At the ML-DFT (r2SCAN) level, SrAc2Pd7B2 (Imma) shows an imaginary part of the dielectric function at 633 nm of 15.3.

According to ML-DFT (r2SCAN), MnFe2Sn3 (Cmmm) has an imaginary part of the dielectric function at 633 nm of 19.2.

According to ML-DFT (r2SCAN), Ca2Ta2GeSi (P4mm, #99) has an imaginary part of the dielectric function at 633 nm of 18.0.

According to ML-DFT (r2SCAN), Yb3In2Ga3Mo intermetallic (P63/mmc, #194) has an imaginary part of the dielectric function at 633 nm of 24.3.

According to ML-DFT (r2SCAN), the lanthanum gold antimonide LaAu2Sb (Pmmn, #59) has an imaginary part of the dielectric function at 633 nm of 17.4.

At the ML-DFT (r2SCAN) level, CaNi4ZnAl2 (R-3m) shows an imaginary part of the dielectric function at 633 nm of 13.8.

According to ML-DFT (r2SCAN), AlNi2 (P63/mmc) has an imaginary part of the dielectric function at 633 nm of 15.9.

According to ML-DFT (r2SCAN), Sr20Al2Zn3In5 (I4/mmm) has an imaginary part of the dielectric function at 633 nm of 11.3.